Estimated by a model fitted to DFT

[surrogate r2SCAN+rVV10] hexagonal Dy(10-10) with a hexagonal MoC(10-10) overlayer: work of separation = 4.1 J/m²
[surrogate r2SCAN+rVV10] P213 CoSi(110) on Im-3m Li(110): work of separation = 2.3 J/m²
[surrogate r2SCAN+rVV10] P6/mmm HfB2(10-11) on Cmc21 WP2(010): work of separation = 2.11 J/m²
[surrogate r2SCAN+rVV10] P21212 Pd7Se4(110) on P6/mmm ZrB2(0001): work of separation = 4.32 J/m²